Learned estimates of DFT results for known or invented materials

We ran ML-DFT (r2SCAN) on ZnSi64 [P-43m] (at 300 K) and found that its isotopically pure lattice thermal conductivity is 35 W/(m K). When B4CO4 [Cmc21] (at 300 K) is calculated with ML-DFT (r2SCAN), the isotopically pure lattice thermal conductivity is 137 W/(m K). When ordered Ca0.2Sr0.8O [I4/m] is calculated with ML-DFT (r2SCAN), the mean lattice thermal conductivity with one isotope of each element at 300 K by the Boltzmann equation in r2SCAN is 6.5 W/(m K). When Mg19BeCd2Hg17S39 [P63/m] is calculated with ML-r²SCAN+rVV10, the mean lattice thermal conductivity with one isotope of each element at 300 K by the Boltzmann equation in r2SCAN is 1.01 W/(m K). When CaTa2O6 [P321] (300 K) is calculated with ML-DFT (r2SCAN), the isotopically pure lattice thermal conductivity is 4.7 W/(m K). When Sr3La4O9 [R3] (300 K) is calculated with ML-DFT (r2SCAN), the isotopically pure lattice thermal conductivity is 1.96 W/(m K). We ran ML-r²SCAN+rVV10 on BaCa2P2 [P-3m1] (300 K) and found that its isotopically pure lattice thermal conductivity is 4.3 W/(m K). We ran ML-r²SCAN+rVV10 on MgCdSn2Sb4 [I-4] (at 300 K) and found that its isotopically pure lattice thermal conductivity is 5.5 W/(m K). We ran ML-DFT (r2SCAN) on Sr5Ga2O8 [I4/mmm] (300 K) and found that its isotopically pure lattice thermal conductivity is 3.2 W/(m K). We ran ML-DFT (r2SCAN) on Ra2UO3N [Immm] (300 K) and found that its isotopically pure lattice thermal conductivity is 3.3 W/(m K). We ran ML-r²SCAN+rVV10 on InAl2As3 [Imm2] (temperature: 300) and found that its mean lattice thermal conductivity with one isotope of each element at 300 K by the Boltzmann equation in r2SCAN is 25.3 W/(m K). We ran ML-r²SCAN+rVV10 on LiMg4P3TeS [Imm2] (temperature: 300) and found that its mean lattice thermal conductivity with one isotope of each element at 300 K by the Boltzmann equation in r2SCAN is 4.6 W/(m K).